HfTa2As2Se (P-6m2) / ML-DFT-r2SCAN / 450 nm reflectance: 44.3 %
orthorhombic AlY (Cmmm) / ML-DFT-r2SCAN / 450 nm reflectance: 56.9 %
orthorhombic Ni6Ti7Y6Ge9 (Pmm2) / ML-DFT-r2SCAN / 450 nm reflectance: 47.2 %
tetragonal MoV2Ta (P4/mmm) / ML-DFT-r2SCAN / 450 nm reflectance: 55.8 %
tetragonal Ti3Ta3Th2Ce2N10 (P4/mmm) / ML-r2SCAN+rVV10 / 450 nm reflectance: 35.0 %
monoclinic Sr4Sb5As2 (P2/m) / ML-r2SCAN+rVV10 / 450 nm reflectance: 44.2 %
orthorhombic Zn2Cu3Ni (Pmmm) / ML-DFT-r2SCAN / 450 nm reflectance: 58.9 %
hexagonal SnAuSc4O2 (P-6m2) / ML-DFT-r2SCAN / 450 nm reflectance: 48.7 %
U2Sb3 (P21/m) / ML-DFT-r2SCAN / 450 nm reflectance: 46.2 %
rhombohedral La14Si9Ag3Rh2C4 (R3m) / ML-DFT-r2SCAN / 450 nm reflectance: 44.8 %
orthorhombic Re3In3Sc2Th4N8 (Fmmm) / ML-DFT-r2SCAN / 450 nm reflectance: 42.5 %
Li7Y2Rh14Pb2 (P3m1) / ML-DFT-r2SCAN / 450 nm reflectance: 56.9 %
HfAu6Zn (I4/mmm) / ML-DFT-r2SCAN / 450 nm reflectance: 52.3 %
orthorhombic Ir3Ag42ZnCa16Ba7 (Pmmm) / ML-DFT-r2SCAN / 450 nm reflectance: 59.1 %
Sr2FePt4Al3 (P-4m2) / ML-DFT-r2SCAN / 450 nm reflectance: 51.7 %
triclinic Mn2V4C5 (P-1) / ML-DFT-r2SCAN / 450 nm reflectance: 48.2 %
tetragonal ZnAu4PdMg2 (P4/mmm) / ML-DFT-r2SCAN / 450 nm reflectance: 63.4 %
Ca2Ni6SnPtC (P-6m2) / ML-DFT-r2SCAN / 450 nm reflectance: 50.1 %
tetragonal AuPtHf (P4/nmm) / ML-DFT-r2SCAN / 450 nm reflectance: 46.3 %
Nb12Pd2RuPtRh2 (P-4m2) / ML-DFT-r2SCAN / 450 nm reflectance: 62.4 %
tetragonal SnMgCa2N (P4/mmm) / ML-DFT-r2SCAN / 450 nm reflectance: 34.7 %
Ba3La2Fe5Ni15Rh5 (P4/nmm) / ML-DFT-r2SCAN / 450 nm reflectance: 56.8 %
orthorhombic Sc3SbTe2 (Immm) / ML-r2SCAN+rVV10 / 450 nm reflectance: 32.8 %
cubic BiGaSb (P213) / ML-r2SCAN+rVV10 / 450 nm reflectance: 65.9 %
Pd2Ti3 (P-3m1) / ML-DFT-r2SCAN / 450 nm reflectance: 49.2 %
tetragonal AuTiSc3LaN2 (P4/mmm) / ML-DFT-r2SCAN / 450 nm reflectance: 42.1 %
rhombohedral CdCuSeS (R3m) / ML-DFT-r2SCAN / 450 nm reflectance: 14.1 %
tetragonal Al4AgAs3 (P4/mmm) / ML-DFT-r2SCAN / 450 nm reflectance: 45.5 %
tetragonal Zn4Ga5V (P4/mmm) / ML-DFT-r2SCAN / 450 nm reflectance: 70.0 %
monoclinic CoMnPtTi (Cm) / ML-DFT-r2SCAN / 450 nm reflectance: 55.1 %
hexagonal Sn5Ta2Zr8GeC6 (P-6m2) / ML-DFT-r2SCAN / 450 nm reflectance: 47.4 %
monoclinic AgMnHf2 (P21/m) / ML-DFT-r2SCAN / 450 nm reflectance: 48.2 %